ML estimates (not calculations):

[ML-r2SCAN+rVV10] Lu2CdTe4 (Pnma), (201) surface: surface energy = 0.60 J/m²
[ML-PBEsol + SOC] LaScSn (#139): resistivity at 300 K = 91 μΩ cm
[ML-DFT-HSE06] GaSb (gallium antimonide) (#216), carbon-for-antimony substitution (remark: further charges may be stable): transition level above valence band (0/-1) = 0.02 eV
[ML-DFT-r2SCAN] Ca17Lu6AgRh3O32 (#12), T/K = 300: isotopically pure lattice thermal conductivity = 4.2 W/(m K)